compound; space group; case; theory; remark; result
(01-15) Bi2SbSe5 surface; P-3m1, trigonal; -; ML-r2SCAN+rVV10; -; surface energy 0.33 J/m²
lanthanum cobalt silicide La2CoSi3; P6/mmm, hexagonal; (10-11) facet; ML-RPBE; -; adsorption energy of N by RPBE -1.02 eV
platinum indium selenide PtIn2Se5; I4_1/amd, tetragonal; (112) facet, from the bulk band edges; ML-r²SCAN; -; ionization potential 5.68 eV
(102) ordered Zn0.75Mg0.25Te surface; I-42m, tetragonal; -; ML-r²SCAN; -; ionization potential 5.60 eV
zinc ruthenium telluride Zn3Ru8Te19; Pmn2_1, orthorhombic; -; ML-r2SCAN+rVV10; -; bulk modulus 100 GPa
Gd3SiN4Cl; I4/mcm; -; ML-r²SCAN; -; energy of formation -1.82 eV per atom
beryllium titanium oxide Be2Ti3O8; C2/m, monoclinic; (111) facet, from the bulk band edges; ML-HSE; -; ionization potential 8.27 eV
amorphous 76Bi2O3-16.3Al2O3-7.7ZrO2 (mol%); -; -; ML-r2SCAN with HSE06's shift; "a learned potential made the glass; this method failed a lab check"; estimated Tauc gap 3.16 eV
hexagonal Zr (0001)/hexagonal InN (10-10) junction; -; -; ML-r2SCAN+rVV10; this method failed a lab check; work of separation 3.95 J/m²
(213) intermetallic ZnPd surface; I4_1/amd, tetragonal; -; ML-r²SCAN; -; work function 4.47 eV
KTl6In7S14; R-3; (11-23) surface; ML-r²SCAN; -; ionization potential 5.02 eV
amorphous Hf0.6B0.4O1.8 deposited on 4H-SiC; -; -; ML-r2SCAN with hybrid band edges; "a learned potential made the glass; this method failed a lab check"; electron barrier 1.41 eV